Surrogate-model predictions for possibly hypothetical materials (not simulated directly):

compound	space group	theory	solar absorptance α$_s$ (opaque) [%]
PrCuP	P6$_3$mc	ML-r²SCAN	57.1